Estimated by a model fitted to DFT

Within ML-HSE06, the 1NN complex of substitutional Si on the Sn site with Ga on the Sn sublattice in litharge-type SnO is found to have a charge-neutral pair binding energy of 0.12 eV.
Within surrogate HSE06, a nearest-neighbor pair of a Sn atom occupying a Ga site and Ca at a Ga site in zinc-blende GaAs is found to have a binding energy for E_F pinned at the valence band's top of 0.26 eV.